NdGd2C2 has an ML-estimated atomic volume Ω of 20.8 Å³ per atom.